Within ML-DFT (r2SCAN), Ta3Cu on amorphous Al2O3 (remark: a learned potential made the glass; this method failed a lab check) is found to have an effective work function (EWF) of 3.92 eV.